Estimates, from a fitted model

# ML-estimated Debye temperature θ_D [K]; ML-estimated formation enthalpy [eV/atom]; ML-estimated thermal conductivity λ [W/(m K)]; ML-estimated volume per atom [Å³]; ML-estimated bulk modulus [gigapascals]
BaPt4Si12: 341 -0.45 11.8 16.78 136
TbRhSn5: 234 -0.54 15.2 23.6 79
LuFe6Sn6: 334 -0.15 8.3 17.01 112
SrZn2Sb0.8P1.2: 281 -0.70 2.58 23.1 58
FeCoTe2 (Pmna): 202 -0.18 4.68 20.5 43.9
NaCl0.4F0.6: 396 -2.6 5.8 16.43 36.5
SrCo2Sb2: 222 -0.46 11.3 21.1 53
CaPd2Sb2: 204 -0.76 29.7 22.0 80
SiHg6Ge3Se6O8: 188 -1.0 0.87 20.4 42.9
TiSi2PH9N2O5: 416 -1.4 2.06 10.06 26.3
Al2Sb (P63/mmc, no. 194): 260 -0.06 42.1 22.0 58
ErC3Mo: 459 -0.30 15.8 12.09 180
Cd2Sn: 176 -0.01 37.8 25.5 45.9
CsBi7: 100 -0.15 4.92 35.9 29.5
ZrW2S8: 210 -0.76 2.29 25.7 24.6
Mn2Si4S3: 529 -0.54 4.74 15.86 94
Hf3Cr6Ga4C4: 426 -0.40 10.2 12.81 160
CeSnPd3: 205 -0.8 4.56 19.18 102
PrNi2Bi2: 192 -0.48 12.2 21.4 82
Nd0.098Sm0.882Sb0.81S1.21 (P4/nmm, no. 129): 267 -1.7 8.6 24.4 73
MgGe2: 302 -0.12 10.7 21.4 54
NdTiNb: 203 -0.01 8.8 22.7 71
NdMnSi3: 408 -0.56 8.8 16.88 104
Ga7In3O2: 217 -0.46 8.1 20.2 55